Estimates, from a fitted model

Table. ML-estimated elastic stiffness c_11 [GPa].
Mn2N is 237
Ti0.94Mo0.06B1.97 is 651
BrClSr is 62
La21Rh8Sn7N12 is 140
Mn2.43Fe0.47Ca0.12Al0.792In1.188Si3O12 is 246
ZnIn9Ni6Au is 169
cesium zinc trifluoride is 81
CoSb2Fe3O9 is 260
HfGd0.752Tb0.188 is 106
Ag0.82Sn0.18 is 117
K3Cd3Br2F19 is 34.2
Ho2Sn2S7 is 106
Ti0.43Fe0.57 is 231
Sc2Be2Ge2O9 is 304
Tl2Ag2S3 is 53
SSi is 126
Zn2ZrO4 is 245
Ca0.99Zn0.01Te is 89
Ca2Au2O5 is 176
Zn0.36Hg0.64S is 94
Ta0.49Co0.51 is 351
InSbF6 is 35.0
Ti(TeO4)2 is 211
Ag0.93Zn0.07 is 130
LuBe2Se2N is 172
Al1.7Ga2.3 is 101
Cs2Pb2SeI10 is 19.1
Ca1.7Y0.34F1.3 is 77
cubic Fe0.37Ni0.63 [Fm-3m, No. 225] is 219
Cs0.95Rb0.05 is 3.42
Mg3Fe2Ge3O12 is 263
SrAl9Ni4Hg8 is 138